CaSO (P-1) by ML-DFT-r2SCAN -> effective mass of a hole (m*h) 1.33 m0
MnSiAs2O7 (C2) by ML-DFT-r2SCAN -> effective mass of a hole (m*h) 15.3 m0
PH₄F (P6₃mc) by ML-r2SCAN+rVV10 -> effective mass of a hole (m*h) 2.53 m0
V(BF4)2 (C2/m) by ML-r2SCAN+U+rVV10 -> effective mass of a hole (m*h) 44 m0